Estimates, from a fitted model

For each compound: ML-estimated highest zone-centre phonon frequency [THz]; ML-estimated polycrystalline bulk modulus [GPa]; ML-estimated thermal conductivity [W/(m K)]; ML-estimated melting temperature [kelvin]; ML-estimated modulus of rigidity [GPa]
MgZn2AgO5 | 19.9 130 3.8 1400 49.2
NFBr | 40.2 7.9 1.6 230 4.90
YCrN2 | 18.5 200 7.8 2300 133
Sr0.2Ba0.8HfO3 | 21.9 160 4.1 2800 103
Ca2Al6CuS12 | 15.6 49 1.4 1400 24.7
CdSe0.08Te0.92 | 4.92 42 2.7 1300 14.3
Li2Mn(WO4)2 (P-1) | 27.0 110 2.3 1300 49.7
OSe | 20.3 19 3.7 500 10.8
H16Mn3C4Se4N4 | 82.0 19 2.2 620 9.5
CdAg(SeO4)2 | 26.8 48 2.0 820 19.7
Zn0.95Fe0.05F2 | 15.4 110 4.9 1200 37.7
CuS2O2 | 25.2 48 2.4 730 24.5
lithium thiocyanate | 64.2 15 3.9 550 7.3
NdSnGe | 6.02 66 12 1400 36.5
Cs2In2O6 | 22.9 51 1.8 1200 21.0
NbO(TaO4) | 29.7 120 3.0 2000 58
MoC2 | 26.0 350 90 2700 249
Ba2PdHo2 | 3.95 25 1.4 1100 11.3
BiS24I3 | 16.1 12 1.0 490 6.7
Sb2Hg2O7 | 23.3 160 2.7 1300 65
RbNi10 | 8.80 130 35 1500 58
SiBiSbO6 | 26.7 140 3.8 1500 65
Ti0.98Hf0.02N | 17.6 300 59 3100 192
InCoO3 | 19.6 200 9 1800 84
Sr2Zn(OAg)6 | 16.1 80 0.8 1300 26.1
Cd3P6O6N8 | 36.3 110 6.2 1400 60
Nd1.9Sm0.1O3 | 16.3 140 2.5 2400 52
GdV2H9SO4 | 72.7 45 2.2 880 24.2
Ba2Ce3Sn7O22 | 22.2 150 3.6 1900 69
KH3P2O7 | 72.3 24 1.3 640 14.5
MgNa4P2 | 11.0 28 2.4 1100 14.5
Sr3Ti2In2O10 | 22.9 150 3.7 2100 83